Surrogate-model predictions

P6₃/mmc PtSn (101̄1)/Pm3̄m ZrRh₃ (100) by surrogate r2SCAN+rVV10 -> work of separation W_sep 3.41 J m-2